Estimates, from a fitted model

Each compound, then its ML-estimated Young modulus [GPa]
Ni4Ge5Pt, 164
lithium orthothiostannate, 43.2
Fe1.07Ge2.93N0.86, 171
YIn2, 83
Ti₀.₆₅Nb₀.₃₅C, 496
Sc₁.₀₇Yb₀.₉₃Si₂O₇ (C2/m), 201
TaHo₂LaO₇, 203
Si2Ru, 274
Si4Ce2Co4O15, 142
Nb0.62Dy3Ta0.38O7, 200
VRuTa, 271
Zn0.08Mg0.92F2, 132
Dy₃Nb₀.₂₂O₇Ta₀.₇₈, 205
Sn₅Hf₁₂C₇, 240
Pb₆Cu₃Fe₂Ga₆O₂₁, 86
Cu₅Ga₈, 114
AlAg3F6, 49.3
MgTi₂ (I4/mcm), 103
NiVSr₃Sb₄, 60
Ta₃Si, 275
Rb₄Ge₂₃, 75
Sn₂Ca, 56
H₃N₂, 18.0
Ni₃Si₄, 199